All results below come from a machine-learned surrogate that estimates what the named method would give; none is a calculation or measurement. Some random noise has been added.

Our surrogate r2SCAN estimate of the relaxed adhesion energy (work per area to split the interface, minimized over which surface keeps the impurity) for an overlayer of Ag(111) on HfO2(111) (baddeleyite structure) with 4.1 atoms of Cr per square nanometre at the buried interface (remark: not checked against measurements) is 0.84 J/m2.
Using surrogate HSE06, we find that the association energy (energy released on pairing, with all species neutral) for the Ag interstitial and an extra Mo atom between lattice sites side by side in Si (Fd-3m) is 0.7 eV.
Based on surrogate HSE06, the neutral-pair binding energy (positive when the pair is more stable than its separate neutral parts) for a substitutional Nb atom directly beside Pd on the Si sublattice in Si is estimated at about 2.1 eV.
Surrogate r2SCAN predicts the energy of segregation (dopant at the optimal interface site minus dopant in the semiconductor) for an extra N atom between lattice sites at the interface that SiGe(110) forms with Tm (remark: an idealized interface) to be -3.0 eV.
Entry for an extra Ta atom between lattice sites at the SiGe(001) face beneath a layer of Eu (remark: an idealized interface): surrogate r2SCAN segregation energy per dopant atom = -2.82 eV.
For reference, the surrogate r2SCAN+rVV10 relaxed separation work for Al-ended 312 MAX-type Ti3AlC2(0001) covered first with 1.1e15 atoms/cm² of B and then with Ir(111) (remark: this method has passed no lab check, and failed one on pairs that react) is about 3.3 J/m².
Here the complex binding energy (sum of the two neutral formation energies minus that of the neutral pair) for a complex of an interstitial Au atom and the Pt_i defect at nearest-neighbour separation in SiGe, ordered as zinc blende (the real alloy is random) is given by surrogate HSE06 as 1.63 eV.
In the surrogate r2SCAN+rVV10 description of the Zn(0001)/Al2O3(0001) (corundum structure) stack with an amount of Cl equivalent to 1/2 ML between the layers (remark: this method failed a lab check: a work of adhesion's change between two substrates), the separation energy per unit area (after relaxation, impurity kept on the side that minimizes the energy) is 1.1 J/m².
For the Fe-on-C substitution with an interstitial Ag atom as its nearest neighbour in diamond, the binding energy (neutral pair relative to its separate neutral parts, positive if bound) at the surrogate HSE06 level of theory is 7.41 eV.
Result for NiAl(110) on TiO2-ended SrTiO3(001) (cubic perovskite structure) with a sheet density of 6.6e14 B atoms per cm² trapped beneath the film (remark: this method failed a lab check: a work of adhesion's change between two substrates), surrogate r2SCAN+rVV10 level, work of adhesion (energy per area to part the interface into relaxed surfaces, leaving the impurity where the energy is lower): about 2.4 J/m2.
In the surrogate r2SCAN description of the Sc5Si3/SiGe(001) heterointerface hosting the Zn interstitial (remark: an idealized interface), the bulk-to-interface transfer energy (dopant energy at the best interface site minus that in the semiconductor) is -1.9 eV.
Within the surrogate HSE06 approximation, the pairing energy (isolated neutral defects minus neutral pair, positive if bound) for the 1NN complex of a single S interstitial with the Pt interstitial in germanium takes the value about 0.66 eV.
Q: What is the surrogate r2SCAN interfacial dopant segregation energy for Ga on a host lattice site sitting between the Mo3Ge film and the Ge(111) surface (remark: an idealized interface)? A: -0.80 eV.
Turning to interstitial Al at an interface site in the ScNi5 (relaxed from COD 1523295)/SiGe(110) stack (remark: an idealized interface), the surrogate r2SCAN segregation energy (final minus initial energy as the dopant leaves the semiconductor interior for the best interface site) amounts to -2.6 eV.
For the nearest-neighbour pair of the Ta-on-Al substitution and the F_As substitutional defect in AlAs, the association energy (energy released on pairing, with all species neutral) expected from surrogate HSE06 is 0.45 eV.
We report the surrogate r2SCAN segregation energy for the Mo3Si/Ge(110) interface with an extra H atom between lattice sites (remark: an idealized interface) as -0.8 eV.
In surrogate HSE06, the defect-pair binding energy (all species neutral, positive for attraction) associated with the nearest-neighbour configuration of an extra S atom between lattice sites and one Li atom in place of a host Be atom in wurtzite BeO is 3.15 eV.
According to surrogate HSE06, the binding energy (separated minus paired, all defects neutral) for As at a site normally held by Zn immediately neighbouring an extra C atom between lattice sites in zinc-blende ZnSe equals 2.1 eV.
